formula, symmetry, functional, resistivity times mean free path [×10⁻¹⁶ Ω m²]
Sc3Mn2YGe3, No. 38, ML-r²SCAN, 35
NbPdMg2, No. 59, ML-r²SCAN, 19
Hf2TiCu, No. 123, ML-r²SCAN, 17
Sr2LaMgAs2Ir2, No. 10, ML-r²SCAN, 31
In3AuAl3Ge2, No. 189, ML-r²SCAN, 13
La4AlAsSe2, No. 10, ML-r²SCAN, 47
Nb6Si6As2Pb, No. 65, ML-r²SCAN, 28
Li2Mo3Au4, C2/m, ML-r²SCAN, 20
TaW2Mo, No. 47, ML-r²SCAN, 10
TaMgPd6, No. 139, ML-r²SCAN, 20
In5Ni4Rh, P4/mmm, ML-r²SCAN, 10
Au2In8Ga3, No. 65, ML-r²SCAN, 13
Sr2VZn4Sn3, No. 115, ML-r²SCAN, 41
AgEuAs, No. 62, ML-r²SCAN, 176
Hf2TiAlN, No. 123, ML-r²SCAN, 38
Ba3RhIn2, C2/c, ML-r²SCAN, 39
Ti2Si3Hg3Pt8, No. 146, ML-r²SCAN, 29
CeZn2Al2, No. 139, ML-r²SCAN, 21
Cu2Ni9Te, No. 123, ML-r²SCAN, 13
HfGaSn2, No. 166, ML-r2SCAN+rVV10, 15
Sc5Pt4Hg, P4/mmm, ML-r²SCAN, 10
VCu2Rh2, No. 12, ML-r²SCAN, 11
Fe5Mg5Au2, No. 12, ML-r²SCAN, 17
Sr2Ag2In3, No. 12, ML-r²SCAN, 19